Estimates, from a fitted model

The ML-estimated compression modulus of Zn₀.₉Mn₀.₁Se is roughly 77 GPa.
The ML-estimated modulus of compression of LiOs₂Si₆ (space group Fd3̄m) is 213 GPa (room temperature).
Panel (b): cobalt(I) fluoride, room-temperature ML-estimated bulk modulus 61 GPa.
In Co₁.₉₂Ti₁.₀₃V₀.₀₁O₄, ML-estimated incompressibility is 203 GPa.
The ML-estimated volume modulus exhibited by KBaF₃ is 25.1 GPa.
% Ir0.5Ni0.5O2: ML-estimated bulk modulus = 257 GPa
The ML-estimated bulk modulus of IrI₂As₂ has a value of 42 GPa.
Typical ML-estimated bulk modulus of AlS: 26.8 gigapascals
Does anyone have the ML-estimated bulk modulus of NPt₃ handy?
It's 267 GPa.